Values estimated by a neural network for real and hypothetical materials.

ML-DFT (r2SCAN) predicts that CaSc4Ge2MoO13 (space group R3) has a static ε$_r$ of 19.